Surrogate-model predictions

Crystal; Functional; Remark; Separation work [J m⁻²]
Pm-3m TbHg(111) on Fm-3m YH2(110); ML-r2SCAN+rVV10; -; 1.94
TiRu(110) grown on WTe2(001); ML-r2SCAN+rVV10; -; 1.79
TbMg(100) grown on Cu3NbS4(110); ML-r2SCAN+rVV10; this method failed a lab check: work of separation; 2.51
SnSe(111) (Cmcm) grown on Tl2O(0001); ML-r2SCAN+rVV10; -; 0.38